Formula & Space group & Case & Functional & Remark & Result \\
\hline
PbY₂S₄ & Cmcm & - & ML-DFT-HSE06 & - & estimated bandgap energy 2.44 eV \\
Pd₅AlSe₂ & I4/mmm & - & ML-DFT-r2SCAN & - & formation energy from the elements -0.49 eV/atom \\
CsNa₂BS₃ & Pnma & - & ML-DFT-HSE06 & - & estimated bandgap energy 3.85 eV \\
In₀.₅Al₀.₅P–Al₀.₉₃₇₅Ga₀.₀₆₂₅Sb heterointerface, pseudomorphic on In₀.₇₅Al₀.₂₅Sb(001) & - & - & ML-HSE06 + spin-orbit coupling & this method failed a lab check & valence-band offset (first layer minus the second layer) -0.30 eV \\
tantalum pentafluoride (TaF₅) & Cc & (010) face & ML-DFT-r2SCAN & - & valence band maximum below the vacuum level 10.27 eV \\
Zr₂Zn₄Co₅Ru & P4/mmm & - & ML-DFT-r2SCAN & - & estimated bandgap energy 0.00 eV \\
CuAu(101) on Sc2Si2O7(110) (thortveitite structure) & - & - & ML-r2SCAN+rVV10 & this method failed a lab check & work of interfacial separation per unit area 0.67 J m-2 \\
melt-quenched amorphous 38Nb₂O₅–35La₂O₃–27Ta₂O₅ (mol%) & - & - & ML-r2SCAN+rVV10 & a learned potential made the glass & E 78 GPa \\
Tb3HgGe6Ir6Pd & R3m & - & ML-DFT-r2SCAN & - & plasma frequency ω_p 3.28 eV \\
RbPaSiO₅ & P1̄ & - & ML-DFT-r2SCAN & - & formation energy from the elements -3.25 eV/atom \\
amorphous Hf0.7Ta0.3Te1.31N0.56 on 4H-SiC & - & - & ML-r2SCAN with hybrid band edges & a learned potential made the glass; this method failed a lab check & conduction band discontinuity (barrier for electrons) 0.30 eV \\
Na2CsMnCl6 & P1 & - & ML-DFT-HSE06 & - & estimated bandgap energy 1.81 eV \\
NiAl(110)/CrB-type VB(101) interface & - & - & ML-r2SCAN+rVV10 & this method failed a lab check & work of interfacial separation per unit area 3.63 J m-2 \\
LiVWO₆ & Cm & - & ML-DFT-r2SCAN & - & ε_elec from r2SCAN 4.51 \\
Tb₂IrZn & P2₁/m & Tb vacancy migration, path: the easiest & ML-r2SCAN on a learned potential's paths & - & migration energy barrier 1.03 eV \\
melt-quenched amorphous 65BaO–25B₂O₃–10ZrO₂ (mol%) & - & - & ML-r2SCAN with HSE06's shift & a learned potential made the glass; this method failed a lab check & estimated Tauc bandgap E_g 5.35 eV \\